Learned estimates of DFT results for known or invented materials

O6 Sc2 Si1 Sr1 in P2_1/c, #14; ML-r²SCAN; hole mass (along c) 3.3 m_e
P16 Si7 Sr4 in P-1, #2; ML-r2SCAN shifted to the HSE06 gap; efficiency of an ideal solar cell 0.5 μm thick by direct absorption 16.3 %
Mg3 Ni2 Zn3 Zr8 in R-3m, #166; ML-r²SCAN; interband ε2 (1.5 eV) 29.3
In1 S4 Sb1 in Fm-3m, #225; ML-HSE; refractive index 2.64